Predictions of a model fitted to DFT for known or invented materials (not simulated directly).

With ML-r2SCAN with hybrid band edges, we obtain for InGaAs2 with an a-Ge0.5Mg0.5O0.91N0.39 overlayer (remark: a learned potential made the glass; this method failed a lab check) a ΔEc (Ge0.5Mg0.5O0.91N0.39 relative to InGaAs2) of 1.67 eV.
With ML-r2SCAN with hybrid band edges, we obtain for InGaAs2 with an a-Ti0.9Sc0.1O1.95 overlayer (remark: a learned potential made the glass; this method failed a lab check) a ΔEc (Ti0.9Sc0.1O1.95 relative to InGaAs2) of 1.48 eV.
Calculations on 4H-SiC with an a-Tm0.8Tb0.2O1.5 overlayer with ML-r2SCAN with hybrid band edges (remark: a learned potential made the glass; this method failed a lab check; 4f levels left out) yield a ΔEc (Tm0.8Tb0.2O1.5 relative to 4H-SiC) of -0.08 eV.
With ML-r2SCAN with hybrid band edges, we obtain for indium arsenide with an a-ErSmO3 overlayer (remark: a learned potential made the glass; this method failed a lab check; 4f levels left out) a ΔEc (ErSmO3 relative to InAs) of 3.04 eV.
With ML-r2SCAN with hybrid band edges, we obtain for amorphous Sm0.8Tm0.2O1.5 on GaN (remark: a learned potential made the glass; this method failed a lab check; 4f levels left out) a ΔEc (Sm0.8Tm0.2O1.5 relative to GaN) of 1.22 eV.
With ML-r2SCAN with hybrid band edges, we obtain for single-layer tungsten diselenide with an a-Zr0.6Zn0.4O1.6 overlayer (remark: a learned potential made the glass; this method failed a lab check) a ΔEc (Zr0.6Zn0.4O1.6 relative to WSe2) of 1.27 eV.
With ML-r2SCAN with hybrid band edges, we obtain for silicon with an a-Si0.6Al0.4O1.8 overlayer (remark: a learned potential made the glass; this method failed a lab check) a ΔEc (Si0.6Al0.4O1.8 relative to Si) of 2.46 eV.
Calculations on Ge7Sn with an a-Nb0.7Si0.3O2.35 overlayer with ML-r2SCAN with hybrid band edges (remark: a learned potential made the glass; this method failed a lab check) yield a ΔEc (Nb0.7Si0.3O2.35 relative to Ge7Sn) of 1.60 eV.
Calculations on amorphous La0.6Al0.4O1.09N0.27 on monolayer MoS2 with ML-r2SCAN with hybrid band edges (remark: a learned potential made the glass; this method failed a lab check) yield a ΔEc (La0.6Al0.4O1.09N0.27 relative to MoS2) of 2.94 eV.
With ML-r2SCAN with hybrid band edges, we obtain for indium phosphide with an a-Sc0.8Zn0.2O1.4 overlayer (remark: a learned potential made the glass; this method failed a lab check) a ΔEc (Sc0.8Zn0.2O1.4 relative to InP) of 2.35 eV.
With ML-r2SCAN with hybrid band edges, we obtain for 4H-SiC with an a-B2O3 overlayer (remark: a learned potential made the glass; this method failed a lab check) a ΔEc (B2O3 relative to 4H-SiC) of 3.68 eV.
With ML-r2SCAN with hybrid band edges, we obtain for gallium nitride with an a-La0.7Sr0.3O1.16N0.13 overlayer (remark: a learned potential made the glass; this method failed a lab check) a ΔEc (La0.7Sr0.3O1.16N0.13 relative to GaN) of 0.91 eV.
Calculations on single-layer molybdenum ditelluride with an a-Y0.7Si0.3O1.65 overlayer with ML-r2SCAN with hybrid band edges (remark: a learned potential made the glass; this method failed a lab check) yield a ΔEc (Y0.7Si0.3O1.65 relative to MoTe2) of 2.66 eV.
Calculations on gallium nitride with an a-Tm0.9Mg0.1O1.45 overlayer with ML-r2SCAN with hybrid band edges (remark: a learned potential made the glass; this method failed a lab check; 4f levels left out) yield a ΔEc (Tm0.9Mg0.1O1.45 relative to GaN) of 1.36 eV.
Calculations on SiGe with an a-Ti0.8Hf0.2O1.45N0.36 overlayer with ML-r2SCAN with hybrid band edges (remark: a learned potential made the glass; this method failed a lab check) yield a ΔEc (Ti0.8Hf0.2O1.45N0.36 relative to SiGe) of 0.33 eV.
Calculations on gallium nitride with an a-LaO1.09N0.27 overlayer with ML-r2SCAN with hybrid band edges (remark: a learned potential made the glass; this method failed a lab check) yield a ΔEc (La1O1.09N0.27 relative to GaN) of 0.78 eV.
Calculations on amorphous NbTaO5 on monolayer WS2 with ML-r2SCAN with hybrid band edges (remark: a learned potential made the glass; this method failed a lab check) yield a ΔEc (NbTaO5 relative to WS2) of 0.17 eV.
Calculations on 4H-SiC with an a-Ti0.6Ca0.4O1.6 overlayer with ML-r2SCAN with hybrid band edges (remark: a learned potential made the glass; this method failed a lab check) yield a ΔEc (Ti0.6Ca0.4O1.6 relative to 4H-SiC) of -0.27 eV.
With ML-r2SCAN with hybrid band edges, we obtain for gallium nitride with an a-Y0.7Zr0.3O1.41N0.16 overlayer (remark: a learned potential made the glass; this method failed a lab check) a ΔEc (Y0.7Zr0.3O1.41N0.16 relative to GaN) of 1.35 eV.
With ML-r2SCAN with hybrid band edges, we obtain for InGaP2 with an a-Ge0.6Be0.4O1.6 overlayer (remark: a learned potential made the glass; this method failed a lab check) a ΔEc (Ge0.6Be0.4O1.6 relative to InGaP2) of 1.33 eV.
Calculations on 4H-SiC with an a-Ho0.6Sr0.4O0.79N0.34 overlayer with ML-r2SCAN with hybrid band edges (remark: a learned potential made the glass; this method failed a lab check; 4f levels left out) yield a ΔEc (Ho0.6Sr0.4O0.79N0.34 relative to 4H-SiC) of -0.47 eV.
Calculations on amorphous Si0.6Hf0.4O1.45Al0.36 on monolayer WS2 with ML-r2SCAN with hybrid band edges (remark: a learned potential made the glass; this method failed a lab check) yield a ΔEc (Si0.6Hf0.4O1.45Al0.36 relative to WS2) of 2.06 eV.
Calculations on single-layer molybdenum ditelluride with an a-P0.5Zr0.5O1.37N0.59 overlayer with ML-r2SCAN with hybrid band edges (remark: a learned potential made the glass; this method failed a lab check) yield a ΔEc (P0.5Zr0.5O1.37N0.59 relative to MoTe2) of 1.16 eV.
Calculations on gallium arsenide with an a-Al0.8La0.2O1.5 overlayer with ML-r2SCAN with hybrid band edges (remark: a learned potential made the glass; this method failed a lab check) yield a ΔEc (Al0.8La0.2O1.5 relative to GaAs) of 2.33 eV.